# Learned estimates of DFT results for real and hypothetical materials (not calculations)

Cu2WTe4 in P-42c
functional: ML-r2SCAN+rVV10
universal anisotropic index: 0.93

Pd-Hf-Ga compound Pd<sub>2</sub>HfGa in P6<sub>3</sub>/mmc
functional: ML-r²SCAN
universal anisotropic index: 0.145